Surrogate-model predictions:

We ran ML-r2SCAN with HSE06 band edges on Sn on the Sb site (SnSb) in AgNiS$_{3}$Sb (P2$_{1}$2$_{1}$2$_{1}$) (growth conditions giving the lowest defect formation energy) (remark: further charges may be stable) and found that its defect formation energy E^f for a mid-gap Fermi level is 0.70 eV.
We ran ML-r2SCAN+rVV10 on R-3 CaSnF6(01-12) on Im-3 CoSb3(110) (remark: this method failed a lab check) and found that its ideal work of separation is 0.43 J m⁻².
When Mg on the Cu site (MgCu) in Cu$_{3}$NbS$_{4}$ (I$\bar{4}$) (growth conditions giving the lowest defect formation energy) is calculated with ML-r2SCAN+rVV10 with HSE06 band edges (remark: further charges may be stable), the defect formation energy E^f for a mid-gap Fermi level is 1.33 eV.
When amorphous B51Mg49 oxynitride with 29% N is calculated with ML-r2SCAN+rVV10 (remark: a learned potential made the glass), the density ρ is 2.53 g/cm^3.
When P63/mmc BN(0001) on Fd-3m ZnAl2S4(111) is calculated with ML-r2SCAN+rVV10 with HSE06 band edges, the valence band offset E$_{v}$(BN) − E$_{v}$(ZnAl$_{2}$S$_{4}$) is -1.72 eV.
We ran an ML model of the study of adsorption in HSE06 (starting from r2SCAN's structures) on the Co$_{2}$Ga$_{5}$ (20$\bar{1}$) surface (C2/c) and found that its HSE06 adsorption energy of H is -0.42 eV.
When a N antisite on the Mg site (NMg) in MgN$_{4}$ReSc (P4$_{1}$22) is calculated with ML-r2SCAN with HSE06 band edges (remark: further charges may be stable), the (0/-1) charge transition level above the VBM is 1.80 eV.
When the AuNb–amorphous ZrO$_{2}$ interface is calculated with ML-DFT-r2SCAN (remark: a learned potential made the glass), the W$_{sep}$ (unrelaxed) is 1.60 J m⁻².
When amorphous Ti0.8Mg0.2O1.8 on GaN is calculated with ML-r2SCAN with hybrid band edges (remark: a learned potential made the glass; this method failed a lab check), the conduction band offset (barrier for electrons) is 0.75 eV.
When AgCo$_{2}$O$_{4}$ (P2/c) is calculated with ML-HSE06+D3, the E$_{f}$ is -0.90 eV per atom.
When P6$_{3}$/mmc Ta$_{2}$GaC(0001) on top of P6$_{3}$/mmc Ti(10$\bar{1}$0) is calculated with ML-r2SCAN+rVV10 (remark: this method failed a lab check), the ideal work of separation is 4.92 J m⁻².
When Co$_{2}$PtRh$_{8}$ (P$\bar{6}$m2) is calculated with ML-DFT-r2SCAN, the E$_{f}$ is 0.04 eV per atom.